Surrogate-model predictions

fcc Pd (111) on α-Ga (001) by ML-r2SCAN+rVV10 => separation work 3.4 J m⁻²
Fm-3m ThO2(110) on F-43m TbNiSb(110) by ML-r2SCAN+rVV10 => separation work 1.3 J m⁻²
Fm-3m AgCl(100) on Pca21 CoAsS(010) by ML-r2SCAN+rVV10 => separation work 0.9 J m⁻²
β-WP2 (010) on tetragonal HfO2 (101) by ML-r2SCAN+rVV10 (remark: this method failed a lab check: work of separation) => separation work 0.8 J m⁻²